Learned estimates of DFT results for materials that may not exist (not calculations).

compound	space group	system	theory	remark	result
AuC₃N₃H₄Br	P1̄	-	ML-r²SCAN+rVV10	-	predicted E_gap 3.20 eV
non-crystalline Ge₁₃Si₃₀Te₄₁Se₁₆ (at.%)	-	-	ML-r²SCAN+rVV10	a learned potential made the glass	Young's modulus of elasticity 21.1 GPa
As₂O₉Zn₄	P2₁/c	Se atom occupying an As lattice site (Se(As)), at the defect's most favorable μ limit	ML-r²SCAN with HSE06 band edges	further charges may be stable	defect formation energy at mid-gap 0.87 eV
CuGaLa₂Se₅	Cmc2₁	N atom occupying a Se lattice site (N(Se))	ML-r²SCAN+rVV10 with HSE06 band edges	further charges may be stable	acceptor ionization energy (0/−1) 0.56 eV
Rb₂SbTe₃	P1̄	-	ML-HSE06	-	predicted E_gap 1.54 eV
Ba₅Ge₄Mg₂S₁₆Sr	P2	(001) face	ML-r2SCAN	-	ionization potential (IP) 4.92 eV
Bi₂Sc₅Sn₂	Cmce	-	ML-r2SCAN	-	formation energy from the elements -0.80 eV per atom
HfRu5Cu2	Pbcm	-	ML-r²SCAN, quasi-harmonic to first order	-	r2SCAN-calculated average linear thermal expansivity at T = 300 K 8.6 ×10⁻⁶ K⁻¹